Estimates, from a fitted model

# ML-estimated room-temperature thermal conductivity [W/(m K)]; ML-estimated formation enthalpy [eV/atom]; ML-estimated linear thermal expansion coefficient [10⁻⁶/K]; ML-estimated melting point [K]
monoclinic MgBa₃Sb₂S₉ (C2/c, monoclinic): 0.9 -1.4 14 1188
RhIn₂: 31 -0.41 14 1220
Cd₀.₂Zn₀.₈In₂S₄: 2.9 -0.79 11 1330
tetragonal ZnSnP₀.₈As₁.₂ (I4̄2d, tetragonal): 3.3 -0.28 7.4 1083
NiV₂SrLi₂O₈: 2.3 -2.5 13 1458
Ca₁.₀₀₈Zn₀.₉₈₄Fe₀.₀₀₅Co₀.₀₀₀₂Mn₀.₀₀₂₈C₂O₆: 3.6 -2.1 13 1242
Cd₂SiGeP₄: 8 -0.23 5.6 1202
IF3: 1.1 -1.3 35 355
Lu3Fe5O12: 5.8 -2.6 8 1914
MgSiN₂Yb₀.₀₁₅Lu₀.₀₀₅O₀.₀₃: 18 -1.4 4.2 2139
RhScO₃: 7.8 -2.4 7.8 1946
Zn₀.₄₄Mg₀.₅₆Se: 4.2 -1.2 6.6 1545
SmRbTe₂: 1.5 -1.6 18 1540
Tl₃YCa₄O₁₀: 1.7 -2.4 11 1726
NiPO₃: 6.5 -2.0 10 1480
Ga₂SiO₅: 6.5 -2.6 7.0 1792
AlSiS₃: 3.8 -1.0 12 1121
cesium stannate (Cs₂SnO₃): 1.3 -1.9 19 1280
Cr₃Ge₂Te₆: 1.4 -0.28 12 1046
P₂SeO₇: 3.1 -1.8 20 700
Be₀.₂Zn₀.₈Se: 5.0 -0.9 8 1637
tetragonal CaW₀.₉Se₀.₁O₄ (I4₁/a, tetragonal): 3.2 -2.7 13 1700
Mo₅Si₀.₉₂P₂.₀₈: 15 -0.49 7.8 2157
Zn2Ge: 21 -0.04 17 789
Na3ScCl6: 1.5 -2.2 30 842
Nb₂Dy₆Sb₄Se₃S₁₇: 0.8 -1.4 11 1328
BaGeAs₂: 2.4 -0.68 12 1273
Cu₂Fe₈Sr₃Ba₂O₁₉: 3.1 -2.1 9 1663
Tl₀.₉₉Li₀.₀₁F: 0.9 -1.7 30 599
CuSbSeCl₂: 0.9 -0.62 17 666
CuCr₁.₄₈Sn₀.₅₂S₄: 1.5 -0.73 10 1340
Ir₂Sr₃S₇: 2.1 -1.4 12 1534